{"compound": "ZnGeP2", "space_group": "I-42d", "system": "P-on-Ge antisite defect", "method": "ML-HSE06", "remark": "further charges may be stable", "trap level Et − Ev (+1/0) [eV]": 1.63}
{"compound": "Ba5B3S9F", "space_group": "C2/c", "method": "ML-r2SCAN", "electronic contribution to the dielectric constant": 4.17}
{"compound": "Sn(100) on Zr-ended Zr2SnC(0001) (211 MAX structure)", "method": "ML-r2SCAN+rVV10", "remark": "this method failed a lab check", "interfacial cleavage energy [J/m2]": 3.21}
{"compound": "amorphous Si66Y24Al10 oxynitride with 38% N", "method": "ML-r2SCAN", "remark": "a learned potential made the glass", "formation energy per atom [eV atom⁻¹]": -2.38}
{"compound": "Zr-terminated orthorhombic perovskite-type CaZrO3(010) with a Sb(0001) overlayer", "method": "ML-r2SCAN+rVV10 with HSE06 band edges", "barrier height ΦBn [eV]": 3.02}
{"compound": "Tl4Co7P6O24", "space_group": "Cm", "method": "ML-r2SCAN+U", "CBM effective mass [m_0]": 7.8}
{"compound": "CsNi5C2O12", "space_group": "Fmm2", "method": "ML-r2SCAN+U", "estimated band-gap energy [eV]": 0.00}
{"compound": "Cd2PbS3", "space_group": "P-3m1", "method": "ML-r2SCAN and r2SCAN+rVV10", "static εr": 49.0}
{"compound": "Au9W6Ir36Ni3Ti2", "space_group": "P4mm", "method": "ML-r2SCAN", "heat of formation [eV atom⁻¹]": -0.20}
{"compound": "In0.375Ga0.625As/In0.75Al0.25P on GaAs(110)", "method": "ML-HSE06 + spin-orbit coupling", "remark": "this method failed a lab check", "Ec(In0.75Al0.25P) - Ec(In0.375Ga0.625As) [eV]": 0.44}
{"compound": "Zr3Ba4O10", "space_group": "Fmm2", "system": "substitutional Nb impurity at the Zr site, in the growth that favours it most", "method": "ML-r2SCAN with HSE06 band edges", "remark": "further charges may be stable", "midgap formation energy [eV]": -0.60}
{"compound": "RuP2(101)/ZrSe2(0001) heterostructure", "method": "ML-r2SCAN+rVV10 with HSE06 band edges", "Ev(RuP2) - Ev(ZrSe2) [eV]": 0.12}